Machine-learning estimates, not calculations

When the Zn_Zr-F_i complex in monoclinic ZrO2 (space group P21/c) is calculated with ML-estimated HSE06, the binding energy (positive if they attract) (Zn_Zr(-2) + F_i(-1) → Zn_Zr–F_i(-3)) is -0.03 eV.